Approximate values from a learned model for real and hypothetical materials (not calculations)

With ML-r²SCAN, we obtain for amorphous Zr49Cu40P11 (remark: a learned potential made the glass; the modulus is about 15% above a fully relaxed glass's) an E-modulus of 94 GPa. Calculations on amorphous Ge<sub>33</sub>As<sub>44</sub>Te<sub>23</sub> (at.%) with ML-r2SCAN+rVV10 (remark: a learned potential made the glass) yield an E-modulus of 33.9 GPa. With ML-r2SCAN+rVV10, we obtain for amorphous TiO<sub>2</sub>–GeO<sub>2</sub> (88 mol% TiO<sub>2</sub>, 12 mol% GeO<sub>2</sub>) (remark: a learned potential made the glass) an E-modulus of 114 GPa. Calculations on amorphous La75Ta25 oxide with ML-r2SCAN+rVV10 (remark: a learned potential made the glass) yield an E-modulus of 84 GPa. With ML-r2SCAN+rVV10, we obtain for amorphous Ta<sub>39</sub>C<sub>22</sub>O<sub>8</sub>H<sub>31</sub> (at.%, ρ = 2.064 g/cm³) (remark: a learned potential made the glass) an E-modulus of 170 GPa. With ML-r2SCAN+rVV10, we obtain for amorphous B<sub>2</sub>O<sub>3</sub>–Na<sub>2</sub>O–SiO<sub>2</sub>–ZnO (54.1 mol% B<sub>2</sub>O<sub>3</sub>, 9.8 mol% Na<sub>2</sub>O, 21.3 mol% SiO<sub>2</sub>, 14.8 mol% ZnO) (remark: a learned potential made the glass) an E-modulus of 38.1 GPa. With ML-r2SCAN+rVV10, we obtain for amorphous Co53Hf32Sc15 oxide (remark: a learned potential made the glass) an E-modulus of 123 GPa. Calculations on amorphous Ta66Al31Ti3 oxide with ML-r2SCAN+rVV10 (remark: a learned potential made the glass) yield an E-modulus of 98 GPa. With ML-r²SCAN, we obtain for amorphous Ni<sub>47</sub>Ti<sub>8</sub>Al<sub>5</sub>Si<sub>40</sub> (at.%) (remark: a learned potential made the glass; the modulus is about 15% above a fully relaxed glass's) an E-modulus of 154 GPa. Calculations on amorphous Nb at 3.254 g/cm³ with ML-r2SCAN+rVV10 (remark: a learned potential made the glass) yield an E-modulus of 215 GPa. With ML-r2SCAN+rVV10, we obtain for amorphous Hf<sub>0.93</sub>Sr<sub>0.07</sub>O<sub>1.13</sub>N<sub>0.53</sub> (remark: a learned potential made the glass) an E-modulus of 150 GPa. Calculations on amorphous B48Al42Ba10 oxide with ML-r2SCAN+rVV10 (remark: a learned potential made the glass) yield an E-modulus of 63 GPa. Calculations on amorphous Ge<sub>10</sub>Si<sub>16</sub>Se<sub>74</sub> (at.%) with ML-r2SCAN+rVV10 (remark: a learned potential made the glass) yield an E-modulus of 12.0 GPa. Calculations on amorphous Ta77La12Si11 oxide with ML-r2SCAN+rVV10 (remark: a learned potential made the glass) yield an E-modulus of 84 GPa. With ML-r2SCAN+rVV10, we obtain for amorphous As40Te26S34 (remark: a learned potential made the glass) an E-modulus of 17.2 GPa. Calculations on amorphous Ti65Al21Ba14 oxide with ML-r2SCAN+rVV10 (remark: a learned potential made the glass) yield an E-modulus of 104 GPa. Calculations on amorphous PbO–SiO<sub>2</sub>–TiO<sub>2</sub>–GeO<sub>2</sub> (47 mol% PbO, 35 mol% SiO<sub>2</sub>, 13 mol% TiO<sub>2</sub>, 5 mol% GeO<sub>2</sub>) with ML-r2SCAN+rVV10 (remark: a learned potential made the glass) yield an E-modulus of 44.6 GPa. With ML-r2SCAN+rVV10, we obtain for amorphous Hf82B9Ba9 oxide (remark: a learned potential made the glass) an E-modulus of 123 GPa. With ML-r2SCAN+rVV10, we obtain for amorphous Hf<sub>25</sub>Si<sub>25</sub>N<sub>35</sub>H<sub>15</sub> (at.%, ρ = 2.864 g/cm³) (remark: a learned potential made the glass) an E-modulus of 214 GPa. With ML-r2SCAN+rVV10, we obtain for amorphous SiO<sub>2</sub>–Ta<sub>2</sub>O<sub>5</sub> (79.5 mol% SiO<sub>2</sub>, 20.5 mol% Ta<sub>2</sub>O<sub>5</sub>) (remark: a learned potential made the glass) an E-modulus of 69 GPa. Calculations on amorphous Co<sub>58</sub>W<sub>10</sub>B<sub>32</sub> (at.%) with ML-r²SCAN (remark: a learned potential made the glass; the modulus is about 15% above a fully relaxed glass's) yield an E-modulus of 222 GPa. With ML-r2SCAN+rVV10, we obtain for amorphous Si48Al44Cu8 oxide (remark: a learned potential made the glass) an E-modulus of 91 GPa. Calculations on amorphous Si<sub>58</sub>O<sub>5</sub>H<sub>37</sub> (at.%, ρ = 2.523 g/cm³) with ML-r2SCAN+rVV10 (remark: a learned potential made the glass) yield an E-modulus of 116 GPa. With ML-r2SCAN+rVV10, we obtain for amorphous Al75Ge13As6P6 oxide (remark: a learned potential made the glass) an E-modulus of 133 GPa.